About these data: all values are estimated by a machine-learned model of the named method and are neither calculated nor measured. Some random noise has been added.

At the ML-estimated r2SCAN level, the relaxed work of separation (cost per unit area of detaching the film, with the impurity on the more favourable face) for Al(001) bonded to Ti-ended aluminium diboride-type TiB2(0001) with 10.5 atoms/nm² of Cl in between (remark: not checked against measurements) is about 0.2 J/m².
For the film-substrate work of separation (including relaxation, with the impurity remaining on the surface where it is more stable) for the W(110)/B-type pentoxide-type Nb2O5(111) boundary decorated with a sheet density of 4.0e14 N atoms per cm² (remark: this method failed a lab check: a work of adhesion's change between two substrates), the ML-estimated r2SCAN+rVV10 value is 1.59 J/m².
The ML-estimated r2SCAN data give the separation energy per unit area (after relaxation, impurity kept on the side that minimizes the energy) for the Au(111)/LaGaO3(010) (orthorhombic perovskite structure) interface after the addition of S at a dose of 1.2e15 cm^-2 (remark: not checked against measurements) as 0.13 J/m².
The value we adopt for the ML-estimated r2SCAN+rVV10 relaxed work of separation (cost per unit area of detaching the film, with the impurity on the more favourable face) of the Ti(0001)/NbO(110) (niobium monoxide structure) interface with 5.3e14 Cl atoms per square centimetre (remark: this method has passed no lab check, and failed one on pairs that react) is 1.9 J/m².
If you need the relaxed work of separation (cost per unit area of detaching the film, with the impurity on the more favourable face) for W(110) bonded to β-gallia-type Ga2O3(100) with 4.3 atoms of H per square nanometre in between (remark: not checked against measurements), ML-estimated r2SCAN gives 0.9 J/m².
Within the ML-estimated r2SCAN approximation, the film-substrate work of separation (including relaxation, with the impurity remaining on the surface where it is more stable) for an interface holding 1/2 ML of O between Co(0001) and rock salt-type TaN(110) (remark: not checked against measurements) takes the value 1.1 J/m².
The work of separation after relaxation obtained with ML-estimated r2SCAN for the Os(0001)/PdCoO2(01-12) (delafossite structure) interface with a sheet density of 5.8e14 Mn atoms per cm² (remark: not checked against measurements) is about 2.0 J/m2.
With the ML-estimated r2SCAN functional, the interfacial work of separation for the In(101)-on-aluminium diboride-type MgB2(10-11) interface carrying 11.9 atoms/nm² of F (remark: not checked against measurements) works out to 0.0 J/m².
With exchange and correlation described by ML-estimated r2SCAN+rVV10, the relaxed separation work (lower of the values for leaving the impurity on the film or on the substrate) for the Tl(0001)/Ti-ended Ti2AlC(0001) (211 MAX structure) stack with 1.1e15 Al atoms per square centimetre between the layers (remark: this method has passed no lab check, and failed one on pairs that react) is 1.6 J/m².
Checked the ML-estimated r2SCAN work of separation (relaxed separated slabs minus the joined interface, per unit area, with the impurity on its preferred side) for the Pb(111)/Hf-ended aluminium diboride-type HfB2(0001) interface after the addition of C at 6.5 atoms per nm² (remark: not checked against measurements) and got 1.28 J/m².
